Estimates for ideal, clean interfaces

ErMg (111) [Pm-3m] covered by TmTl (111) [Pm-3m] | estimated r²SCAN+rVV10 | work of separation: 2.6 J m⁻²
RbErS2 (10-14) [R-3m] covered by SrCl2 (110) [Fm-3m] | estimated r²SCAN+rVV10 | work of separation: 0.5 J m⁻²
P-6m2 WC(10-10) on Pa-3 RuS2(100) | estimated r²SCAN+rVV10 (remark: this method failed a lab check: work of separation) | work of separation: 2.4 J m⁻²
SrZrO3 (100) [Pm-3m] covered by WSi2 (001) [I4/mmm] | estimated r²SCAN+rVV10 (remark: this method failed a lab check: work of separation) | work of separation: 1.6 J m⁻²
Ag3AsS4 (010) [Pmn2_1] covered by TaS3 (10-1) [P2_1/m] | estimated r²SCAN+rVV10 (remark: this method failed a lab check: work of separation) | work of separation: 0.3 J m⁻²
CuI (111)B [F-43m] covered by CdSe (10-10) [P6_3mc] | estimated r²SCAN+rVV10 | work of separation: 0.4 J m⁻²
Hf2S (0001) [P6_3/mmc] covered by YSi2 (001) [I4_1/amd] | estimated r²SCAN+rVV10 | work of separation: 3.8 J m⁻²
CaGeN2 (001) [I-42d] covered by La (0001) [P6_3/mmc] | estimated r²SCAN+rVV10 (remark: this method failed a lab check: work of separation) | work of separation: 2.5 J m⁻²
Fdd2 Y3Ge5(011) on I-42m Cu2CdSnS4(001) | estimated r²SCAN+rVV10 (remark: this method failed a lab check: work of separation) | work of separation: 1.2 J m⁻²
KHgF3 (100) [Pm-3m] covered by Au (111) [Fm-3m] | estimated r²SCAN+rVV10 (remark: this method failed a lab check: work of separation) | work of separation: 1.1 J m⁻²
I4/m Nb5Te4(110) on Pm-3m PdCu3(100) | estimated r²SCAN+rVV10 | work of separation: 1.8 J m⁻²
P4/nmm TaMoN(001) on I41/amd Mo2N(101) | estimated r²SCAN+rVV10 | work of separation: 3.2 J m⁻²
MgPdF6 (01-12) [R-3] covered by TaN (11-20) [P-6m2] | estimated r²SCAN+rVV10 (remark: this method failed a lab check: work of separation) | work of separation: 4.9 J m⁻²
P63/mmc Be(0001) on Fd-3m ZrMo2(111) | estimated r²SCAN+rVV10 | work of separation: 4.2 J m⁻²
Pnma Sr3GeO(100) on P21/m TiS3(001) | estimated r²SCAN+rVV10 | work of separation: 1.4 J m⁻²
Nb (110) on ZnTiO3 (0001) | estimated r²SCAN+rVV10 (remark: this method failed a lab check: a work of adhesion's change between two substrates) | work of separation: 1.7 J m⁻²
NaInSe2 (10-14) [R-3m] covered by Ir (100) [Fm-3m] | estimated r²SCAN+rVV10 (remark: this method failed a lab check: work of separation) | work of separation: 2 J m⁻²
NbTe4 (110) [P4/mcc] covered by Rh (111) [Fm-3m] | estimated r²SCAN+rVV10 | work of separation: 1.7 J m⁻²
Fm-3m Cu(110) on F-43m BP(100) | estimated r²SCAN+rVV10 (remark: this method failed a lab check: work of separation) | work of separation: 3.1 J m⁻²
KInTe2 (110) [I4/mcm] covered by BaSiO3 (001) [P2_12_12_1] | estimated r²SCAN+rVV10 | work of separation: 0.3 J m⁻²
Pd7Se4 (010) [P2_12_12] covered by Pt2Si (112) [I4/mmm] | estimated r²SCAN+rVV10 | work of separation: 2.4 J m⁻²
NaBr (100) [Fm-3m] covered by BaTiO3 (11-20) [R3m] | estimated r²SCAN+rVV10 | work of separation: 0.4 J m⁻²
FeSe2 (010) [Pnnm] covered by FeP2 (001) [Pnnm] | estimated r²SCAN+rVV10 | work of separation: 1.8 J m⁻²
TlSbTe2 (11-20) [R-3m] covered by ScS (100) [Fm-3m] | estimated r²SCAN+rVV10 (remark: this method failed a lab check: work of separation) | work of separation: 0.6 J m⁻²
NdS (100) [Fm-3m] covered by Hf (10-10) [P6_3/mmc] | estimated r²SCAN+rVV10 | work of separation: 1.8 J m⁻²
KLaO2 (0001) [R-3m] covered by Nb3Au (111) [Pm-3n] | estimated r²SCAN+rVV10 (remark: this method failed a lab check: work of separation) | work of separation: 0.5 J m⁻²
Pmn21 WTe2(001) on I-42d ZnSnSb2(101) | estimated r²SCAN+rVV10 (remark: this method failed a lab check: work of separation) | work of separation: 0.3 J m⁻²
P-62m TaN(11-20) on P42/ncm AuBr(001) | estimated r²SCAN+rVV10 (remark: this method failed a lab check: work of separation) | work of separation: 0.3 J m⁻²
NbAs (001) [I4_1md] covered by Os (0001) [P6_3/mmc] | estimated r²SCAN+rVV10 | work of separation: 5.5 J m⁻²
Ca3WO6 (010) [P2_1/c] covered by HfGe2 (021) [Cmcm] | estimated r²SCAN+rVV10 (remark: this method failed a lab check: work of separation) | work of separation: 1 J m⁻²
Ce(111) on Si-ended La2SiO5(010) (X1 oxyorthosilicate structure) | estimated r²SCAN+rVV10 (remark: this method failed a lab check: a work of adhesion's change between two substrates) | work of separation: 1.3 J m⁻²
Cu(001) on Ti2N(110) (anti-rutile structure) | estimated r²SCAN+rVV10 (remark: this method has passed no lab check, and failed one on pairs that react) | work of separation: 3.3 J m⁻²